Surrogate-model predictions

YIr2 (110) [Fd-3m] grown on Nb3Sn (110) [Pm-3n]
functional: ML-predicted r2SCAN+rVV10
separation work: 6.6 J/m^2

V (110) in contact with C-terminated WC (0001) (tungsten carbide structure)
functional: ML-predicted r2SCAN+rVV10
remark: this method has passed no lab check, and failed one on pairs that react
ideal work of separation (W_sep): 9.4 J/m^2

Cr3Si (100) [Pm-3n] grown on NaI (110) [Fm-3m]
functional: ML-predicted r2SCAN+rVV10
remark: this method failed a lab check: work of separation
separation work: 0.8 J/m^2

I4/mmm TiH2(101) on Cmc21 MoP2(010)
functional: ML-predicted r2SCAN+rVV10
separation work: 1.9 J/m^2

P63/mmc Be(10-11) on Pm-3n V3Si(100)
functional: ML-predicted r2SCAN+rVV10
separation work: 3.5 J/m^2

La (001) in contact with TaN (10−11) (ε-TaN structure)
functional: ML-predicted r2SCAN+rVV10
remark: this method has passed no lab check, and failed one on pairs that react
ideal work of separation (W_sep): 2.7 J/m^2

CsPbF3 (100) [Pm-3m] grown on AlF3 (01-12) [R-3c]
functional: ML-predicted r2SCAN+rVV10
separation work: 1.4 J/m^2

Pa-3 PdAs2(100) on I4/mmm Ba2ZrO4(001)
functional: ML-predicted r2SCAN+rVV10
remark: this method failed a lab check: work of separation
separation work: 0.8 J/m^2

Zn(0001) on CaF2(110) (fluorite structure)
functional: ML-predicted r2SCAN+rVV10
remark: this method failed a lab check: a work of adhesion's change between two substrates
ideal work of separation (W_sep): 0.5 J/m^2

Cr (100) [Im-3m] grown on WSe2 (0001) [P6_3/mmc]
functional: ML-predicted r2SCAN+rVV10
remark: this method failed a lab check: work of separation
separation work: 0.9 J/m^2

Pm-3m BaNbO3(100) on I4/mmm In(101)
functional: ML-predicted r2SCAN+rVV10
separation work: 1.1 J/m^2

Y4C5 (100) [Pbam] grown on MoGe2 (001) [Pnma]
functional: ML-predicted r2SCAN+rVV10
separation work: 1.9 J/m^2